# Approximate values from a learned model for possibly hypothetical materials (not calculations)

compound & symmetry & system & functional & remark & result \\
\hline
face-centered cubic Pt(111) contact on orthorhombic CaSO4(001) & - & - & ML-r2SCAN+rVV10 with HSE06 band edges & this method failed a lab check & electron barrier height 4.77 eV \\
CuAlO(SbO4) & P2_1/c & - & ML-HSE06 & - & high-frequency relative permittivity 3.46 \\
hafnium sulfide (HfS3) & Cmcm & phosphorus replacing sulfur (P_{S}) & ML-DD-RSH-CAM & further charges may be stable & acceptor level (0/1-) above E_v 1.34 eV \\
W(110)/Sc2Si2O7(111) interface & - & - & ML-r2SCAN+rVV10 with HSE06 band edges & - & electron barrier height 2.01 eV \\
lithium aluminum phosphide (Li3Al7P8) & I-4m2 & - & ML-r2SCAN+rVV10 & - & predicted band gap 1.55 eV \\
ordered In0.125Al0.875N & Cm & Al–In exchange defect, charge: 0 & ML-r2SCAN & - & defect formation energy E_form of a closely spaced antisite pair -0.62 eV \\
antifluorite Na2O(111)/monoclinic BiO2(001) heterostructure & - & - & ML-r2SCAN+rVV10 with HSE06 band edges & - & VBM of the film relative to the substrate 1.11 eV \\
barium holmium oxide (Ba3Ho2O6) & R-3c & - & ML-r2SCANh & - & high-frequency relative permittivity 3.82 \\
P42/mnm TaO2(100) on Fm-3m MnSe(100) & - & - & ML-r2SCAN+rVV10 with HSE06 band edges & this method failed a lab check & electron barrier height 1.11 eV \\
magnesium phosphide (Mg3P2) & Ia-3 & (1 1 1)-oriented surface, from the bulk band edges & ML-r2SCAN & - & ionization energy 4.46 eV \\
Fe2Ag2TeSe3 & P2_1 & (1 0 -1)-oriented surface & ML-r2SCAN & - & γ_surf 0.26 J m-2 \\
orthorhombic P(010) grown on α-NaFeO2-type KBiS2(10-11) & - & - & ML-r2SCAN+rVV10 & this method failed a lab check & work of separation 0.28 J m-2 \\
WCrPt14 intermetallic & P4/mmm & - & ML-r2SCAN & - & ω_p 4.27 eV \\
scandium telluride (ScTe2) & Pa-3 & - & ML-r2SCAN+rVV10 & - & predicted band gap 0.00 eV \\
magnesium fluoride (MgF2) & P4_2/mnm & vacancy-mediated fluorine self-diffusion, ion charge: -1, path: the easiest & ML-HSE06 on a learned potential's paths & - & migration energy 0.53 eV \\
Pt2AgAu9 intermetallic & P4/mmm & - & ML-r2SCAN & - & formation energy 0.00 eV atom⁻¹ \\
4H-SiC(0001) contacted by LaIr5 & - & - & ML-r2SCAN & - & interfacial energy 0.11 J m-2 \\
P4/mmm Sr2Nb5O9(001) on P21/c LaTaO4(100) & - & - & ML-r2SCAN+rVV10 & this method failed a lab check & work of separation 1.44 J m-2 \\
Bi2GeSe5 & Pnma & niobium replacing germanium (Nb_{Ge}), at the defect's most favorable μ limit & ML-r2SCAN+rVV10 with HSE06 band edges & further charges may be stable & defect formation energy at mid-gap 0.88 eV \\
amorphous Si59Al23B18 oxide & - & - & ML-r2SCAN+rVV10 & a learned potential made the glass & formation energy relative to the pure elements -2.92 eV atom⁻¹ \\
B2 TbZn(100) grown on rhombohedral Sb2Te3(0001) & - & - & ML-r2SCAN+rVV10 & this method failed a lab check & work of separation 2.46 J m-2 \\
CaTi4Be3Cl4O10 & I4/mmm & - & ML-HSE06 & - & predicted band gap 3.45 eV \\
lead iron molybdenum oxide (Pb3FeMoO7) & I4mm & - & ML-HSE06 & - & high-frequency relative permittivity 6.05 \\
Ti3Mn3Tl3SbS12 & Fdd2 & temperature: 300 K & ML-r2SCAN & - & isotopically pure κ_ph 0.52 W/(m·K) \\